Machine-learning estimates, not calculations

At the ML-estimated HSE06 level, a nearest-neighbor pair of interstitial K and a N_As substitution in zinc-blende GaAs [F-43m] shows an association energy for N_As(0) + K_i(+1) + 2 e⁻ → N_As–K_i(-1) of 0.18 eV.

According to estimated HSE06, a complex of the Ga_O substitutional defect and Li at a site normally held by Ga at nearest-neighbour separation in β-Ga2O3 [C2/m] (remark: shallow levels aren't counted) has a +1/-1 level relative to the VBM of 3.56 eV.

According to surrogate HSE06, a nearest-neighbor pair of zirconium in place of one hafnium atom and cadmium substituting for hafnium in m-HfO2 has a defect-pair binding energy for Cd_Hf(-2) + Zr_Hf(0) → Cd_Hf–Zr_Hf(-2) of 0.07 eV.

According to ML-estimated HSE06, a complex of tantalum on the lanthanum site and a Li_i interstitial in hexagonal La2O3 (remark: shallow levels aren't counted) has a transition level above valence band (+3/+1) of 4.32 eV.

At the estimated HSE06 level, a complex of In substituting for Ge and the Pd-on-Si substitution at nearest-neighbour separation in zinc-blende SiGe (an ordered alloy) (remark: shallow levels aren't counted) shows a location of ε(+1/0) above the valence band edge of 0 eV.

At the ML-estimated HSE06 level, substitutional As on the S sublattice next to a F interstitial in zinc-blende ZnS [F-43m] shows a charge-conserving binding energy for As_S(+1) + F_i(+1) → As_S–F_i(+2) of 0.78 eV.

According to ML-predicted HSE06, substitutional Ag on the Sn site with the Ag-on-Sn substitution as its nearest neighbour in rutile SnO2 (remark: shallow levels aren't counted) has a depth of the -1/-2 level below the CBM of 1.42 eV.

According to ML-predicted r2SCAN, mobile interstitial Ta in charge state +3 in MoS2 [P63/mmc] (bulk 2H) has a long-range migration barrier of 1.46 eV.

According to estimated HSE06, B on Hf's site next to C on O's site in HfZrO4 [Pc] (an ordered alloy) (remark: shallow levels aren't counted) has a ε(+3/+1) above the valence band maximum of 3.34 eV.

At the surrogate HSE06 level, W on the Zn site beside substitutional Ga on the Zn sublattice in crystalline InGaZnO4, with Ga and Zn ordered in rows shows a binding energy (positive if they attract) (between neutral defects) of -0.21 eV.

According to ML-r2SCAN, S interstitial with charge 0 in ZrO2 (monoclinic) has a migration energy of 1.76 eV.

At the estimated HSE06 level, a N interstitial beside Ag at a Ga site in wurtzite GaN (remark: shallow levels aren't counted) shows a +1/0 level relative to the VBM of 1.18 eV.

According to estimated r2SCAN, lutetium migration by the interstitial mechanism in LaAlO3 [R-3c] (rhombohedral, charge +1) has a long-range migration barrier of 1.86 eV.

According to ML-predicted HSE06, phosphorus at a silicon site next to a chromium interstitial in 4H-SiC [P63mc] has a binding energy evaluated at mid-gap of -0.33 eV.

At the ML-estimated HSE06 level, a Ge atom occupying a Zn site next to a Na interstitial in wurtzite ZnO shows a binding energy when E_F lies at the conduction band's bottom of 0.08 eV.

According to estimated HSE06, As on O's site next to P on Ti's site in anatase TiO2 [I41/amd] has a pair binding energy at total charge +2 of 1.13 eV.

According to ML-estimated HSE06, a single O interstitial directly beside an extra Cl atom between lattice sites in c-Si has a binding energy at E_F = the valence band's top of 0.72 eV.

At the estimated HSE06 level, interstitial Cr next to interstitial Na in theta-Al2O3 (remark: shallow levels aren't counted) shows a transition level above valence band (+2/+1) of 4.17 eV.

According to ML-predicted HSE06, interstitial Mn, q = +1 in Y2O3 (bixbyite) has a migration enthalpy of 0.85 eV.

At the ML-HSE06 level, the 1NN complex of the S_O substitutional defect with one Ti atom in place of a host Be atom in α-BeO shows a binding energy at E_F = the valence band's top of -1.8 eV.

According to ML-HSE06, As at an In site next to a Ni_i interstitial in cubic InP [F-43m] has a binding energy (positive if they attract) (As_In(+2) + Ni_i(0) → As_In–Ni_i(+2)) of 0.24 eV.

According to ML-HSE06, the Sn_Si-V_N pair in beta-Si3N4 [P63/m] has a charge-conserving binding energy for Sn_Si(-2) + v_N(-1) → Sn_Si–v_N(-3) of 1.64 eV.

At the estimated HSE06 level, the P_F substitutional defect and the Li-on-Ca substitution on neighbouring sites in fluorite CaF2 shows a binding energy (positive if they attract) (Li_Ca(-1) + P_F(+4) → Li_Ca–P_F(+3)) of 3.74 eV.

At the ML-predicted r2SCAN level, vacancy-mediated nickel diffusion in ZnSe [F-43m] (zinc-blende, on Zn's site, paired with a vacancy of Zn, charge -2) shows a migration enthalpy of 1.34 eV.

According to ML-predicted HSE06, the C-on-N substitution adjacent to P on the N sublattice in h-BN [P63/mmc] has a binding energy when E_F lies at mid-gap of 0.13 eV.

At the surrogate HSE06 level, Zn on Ge's site next to interstitial O in germanium shows a defect-pair binding energy for Zn_Ge(-2) + O_i(0) + h⁺ → Zn_Ge–O_i(-1) of 0.13 eV.

According to estimated HSE06, a vacancy on the O sublattice adjacent to a single O vacancy in hafnon (HfSiO4) (remark: shallow levels aren't counted) has a ε(+4/+2) referenced to the valence band edge of 3.04 eV.

At the ML-HSE06 level, Na_Sc with a neighbouring V_Sc in the -5 charge state in Sc2O3 [Ia-3] (bixbyite) shows a migration barrier of 2.3 eV.

According to ML-HSE06, the N_P-Li_i complex in 3C-GaP (remark: shallow levels aren't counted) has a charge transition level (+1/-1) below the conduction band minimum of 0.11 eV.

At the ML-predicted HSE06 level, a Cl interstitial paired with a Ni_i interstitial in C [Fd-3m] shows a complex binding energy, Cl_i(+1) + Ni_i(0) → Cl_i–Ni_i(+1) of 1.54 eV.

At the estimated HSE06 level, Ba on the Al site next to a Sn_Al substitution in wurtzite AlN (remark: shallow levels aren't counted) shows a E(0/-2) − E_VBM of 4.83 eV.

According to ML-estimated r2SCAN, vacancy-mediated Te diffusion in YF3 [Pnma] (orthorhombic, on F's site, paired with a vacancy of F, charge +2) has a rate-limiting migration barrier of 1.71 eV.